Estimates, from a fitted model

For each compound: ML-estimated linear thermal expansivity [10⁻⁶/K]; ML-estimated average atomic volume [Å^3]; ML-estimated bulk modulus K [gigapascals]; ML-estimated shear modulus [GPa]
GaP0.99N0.01 [F-43m]: 5.0 20.2 87 55
SrCdGe2O6: 9 13.45 97 45.7
Br4Cl3Fe2Hg3: 28 27.2 20.0 8.4
Sc0.92Yb0.08BO3: 3.8 10.33 167 75
Nb2W: 6.3 17.21 218 63
Ce0.99Ca0.01B6.2: 5.9 10.09 174 117
MgNa4Se7Sn2: 22 25.9 27.9 13.2
I6SrZr: 27 41.5 11.7 6.9
Ca3HfO10P2: 8 12.72 106 54
BeHLaO4Si: 10 11.18 101 54
Lu3O6P [R-3, #148]: 9 13.06 146 61
ErGa13: 19 18.45 68 32.7
Eu2S3: 14 22.3 81 33.7
Al2Ge3P12Te3: 9 22.6 44.4 29.8
WI1.2Cl4.8: 31 29.0 11.7 6.8
Fe2IrSe4: 17 18.02 61 29.6
Ag3Cr3IrSe2Te6: 13 23.5 53 18.8
Ruddlesden–Popper Ho2O5S2Ti2: 9 14.72 129 64
B3Ca4LuO10: 7.0 12.31 105 46.8
GaO3Rh: 7.4 9.95 231 93
Al3Ti6TlYb: 12 18.35 97 56
MoO7SZn2: 12 13.81 41.1 21.2
Zr2BSe: 8 17.27 140 81
GaLuO3: 8 11.96 187 84
CaMo0.4W0.6O4: 14 12.98 83 37.1
Mg0.9934Si0.0009Sn0.0009Mn0.0028S1.002: 16 17.68 77 53
As2Ba2O8Sr: 15 15.16 75 37.9
Y2.94Sr0.06BO6: 8 12.85 153 66
Ni0.8Co0.2Sb3: 13 22.9 89 43.8
Ce0.98La0.02O2: 11 13.32 206 82
BiHf2NaO6: 8 13.24 140 74
B3Ca4S10Tb: 11 21.3 49.5 23.8